Surrogate-model predictions

Within estimated r2SCAN+rVV10, YB2 (10-11) on YPt3 (111) is found to have a work of separation of 3.02 J/m². Within estimated r2SCAN+rVV10, PtSn2 (110) on LuRh2 (111) is found to have a work of separation of 2.67 J/m². YPd3 (111) on MgAl2O4 (111) was studied in estimated r2SCAN+rVV10 (remark: this method failed a lab check: work of separation), where its work of separation equals 2.94 J/m². Nb5N6 (10-12) on TiSe (10-10) was studied in estimated r2SCAN+rVV10, where its work of separation equals 1.29 J/m². Ta (110) on CuInO2 (11-20) was studied in estimated r2SCAN+rVV10 (remark: this method failed a lab check: work of separation), where its work of separation equals 3.44 J/m². Within estimated r2SCAN+rVV10, P63/mmc Ho(10-10) on Fm-3m TaN(100) is found to have a work of separation of 2.78 J/m². Within estimated r2SCAN+rVV10, Cd (0001) on Ba3SnO (111) is found to have a work of separation of 1.33 J/m². BaAgSb (10-10) on SrMg2N2 (10-11) was studied in estimated r2SCAN+rVV10, where its work of separation equals 0.56 J/m². Hf3Te2 (001) on YB2 (10-11) was studied in estimated r2SCAN+rVV10, where its work of separation equals 0.88 J/m². Within estimated r2SCAN+rVV10, Nb3Ge (110) on Bi2Ru2O7 (110) is found to have a work of separation of 5.2 J/m². fcc Co (111) on Ag (111) was studied in estimated r2SCAN+rVV10, where its work of separation equals 2.69 J/m². Tl (0001) on LaCuOSe (101) was studied in estimated r2SCAN+rVV10 (remark: this method failed a lab check: work of separation), where its work of separation equals 0.68 J/m². I4/mmm Ba2SnO4(001) on I-4 Cu2ZnGeTe4(001) was studied in estimated r2SCAN+rVV10, where its work of separation equals 0.94 J/m². I4/mcm Cr5B3(112) on P6/mmm VB2(10-11) was studied in estimated r2SCAN+rVV10, where its work of separation equals 4.62 J/m². Within estimated r2SCAN+rVV10, Pt (100) on InSb (110) (remark: this method failed a lab check: work of separation) is found to have a work of separation of 3.12 J/m². Bi2OS2 (001) on MgAl2C2 (0001) was studied in estimated r2SCAN+rVV10, where its work of separation equals 0.75 J/m². the Ni (001)/fluorite-structured BaF2 (110) interface was studied in estimated r2SCAN+rVV10 (remark: this method failed a lab check: a work of adhesion's change between two substrates), where its work of separation equals 0.59 J/m². Within estimated r2SCAN+rVV10, HfW2 (111) on W2C (010) is found to have a work of separation of 5.84 J/m². Within estimated r2SCAN+rVV10, YPt2 (111) on ZnO2H2 (010) (remark: this method failed a lab check: work of separation) is found to have a work of separation of 2.37 J/m². Pt(001) on MoB2(01−12) (rhombohedral MoB2 structure) was studied in estimated r2SCAN+rVV10 (remark: this method has passed no lab check, and failed one on pairs that react), where its work of separation equals 4.53 J/m². Fm-3m LaH2(111) on Fm-3m VN(100) was studied in estimated r2SCAN+rVV10, where its work of separation equals 1.7 J/m². Ta2N (10-10) on TiS3 (10-1) was studied in estimated r2SCAN+rVV10 (remark: this method failed a lab check: work of separation), where its work of separation equals 2.64 J/m². perovskite CaSnO3 (001) on Ge3N4 (10-10) was studied in estimated r2SCAN+rVV10, where its work of separation equals 2.13 J/m². Within estimated r2SCAN+rVV10, the Ti (0001)/zircon-structured ZrSiO4 (100) interface (remark: this method failed a lab check: a work of adhesion's change between two substrates) is found to have a work of separation of 2.11 J/m².